## PaSiW3N7 in P-3
ML-r2SCAN results
dE_g/dP: 5 meV/GPa

## AgZn2BS4 in I-42m, #121
ML-r2SCAN results
dE_g/dP: 61 meV/GPa